Task: estimate the ML-r2SCAN+rVV10 result for amorphous Ga0.04As0.14Sb0.16Se0.66 (remark: a learned potential made the glass).
Answer: mass density (ρ) 4.78 g/cc

Q: What does ML-r2SCAN+rVV10 give for amorphous Ge0.13Si0.3Te0.57 (remark: a learned potential made the glass)?
A: The mass density (ρ) is 4.49 g/cc.

Task: estimate the ML-r2SCAN+rVV10 result for amorphous Ta0.33As0.16Se0.51 (remark: a learned potential made the glass).
Answer: mass density (ρ) 7.81 g/cc

Task: estimate the ML-r2SCAN result for amorphous Fe0.52Co0.37Ge0.11 (remark: a learned potential made the glass).
Answer: mass density (ρ) 8.12 g/cc

Q: What does ML-r2SCAN+rVV10 give for amorphous Hf60Sc31Zr9 oxynitride with 22% N (remark: a learned potential made the glass)?
A: The mass density (ρ) is 7.76 g/cc.

Task: estimate the ML-r2SCAN+rVV10 result for amorphous Y0.52Al0.21Hf0.18Zr0.09O1.635 (remark: a learned potential made the glass).
Answer: mass density (ρ) 5.72 g/cc

Q: What does ML-r2SCAN give for amorphous Ca0.78Zr0.11Y0.11 (remark: a learned potential made the glass)?
A: The mass density (ρ) is 2.16 g/cc.

Task: estimate the ML-r2SCAN+rVV10 result for amorphous Ge0.04Sb0.26Se0.7 (remark: a learned potential made the glass).
Answer: mass density (ρ) 4.93 g/cc

Q: What does ML-r2SCAN+rVV10 give for amorphous Ba40Co28Si21Ta11 oxide (remark: a learned potential made the glass)?
A: The mass density (ρ) is 5.22 g/cc.

Task: estimate the ML-r2SCAN result for amorphous W–B (75 at.% W and 25 at.% B) (remark: a learned potential made the glass).
Answer: mass density (ρ) 16.65 g/cc

Q: What does ML-r2SCAN+rVV10 give for amorphous Nb0.34B0.34Si0.32O2 (remark: a learned potential made the glass)?
A: The mass density (ρ) is 2.88 g/cc.

Q: What does ML-r2SCAN+rVV10 give for amorphous As0.03Se0.94S0.03 (remark: a learned potential made the glass)?
A: The mass density (ρ) is 4.13 g/cc.